Estimated by a model fitted to DFT

cubic scandium oxide (Ia-3), zirconium incorporated on the scandium sublattice paired with zinc incorporated on the scandium sublattice
functional: surrogate HSE06
remark: shallow levels aren't counted
trap level Et − Ev (0/-2): 5.26 eV

zinc blende GeSi (F-43m), interstitial fluorine atom paired with iodine incorporated on the germanium sublattice, an ordered alloy
functional: ML-HSE06
binding energy (isolated defects minus complex) for neutral defects: 1.9 eV